Machine-learning estimates, not calculations

Crystal	Symmetry	Case	Functional	Migration barrier [eV]
rutile GeO2	-	diffusion of interstitial yttrium, 3+ charge state	surrogate HSE06	1.09
4H-SiC	-	diffusion of interstitial titanium, 1+ charge state	estimated HSE06	2.98
rock salt TiN	-	vacancy-assisted diffusion of substitutional carbon on titanium sites	surrogate r2SCAN	3.45
TiO2	I41/amd	F migration by the interstitial mechanism, anatase, charge +1	ML-r2SCAN	1.57
zinc blende GaP	-	diffusion of interstitial antimony, 1+ charge state	ML-estimated r2SCAN	0.89
rhombohedral YOF	-	diffusion of interstitial sulfur, 2- charge state	ML-predicted r2SCAN	1.87
GaSb	F-43m	La migration by the interstitial mechanism, zinc-blende, charge +3	ML-predicted r2SCAN	1.39
ZrO2	P42/nmc	S migration by the interstitial mechanism, tetragonal, charge -2	surrogate HSE06	1.16